Machine-learning estimates, not calculations

Formula  Method  Work of separation [J/m²]
P63/mmc Hf(0001) on Pm-3m VRh3(110)  ML-predicted r2SCAN+rVV10  5.27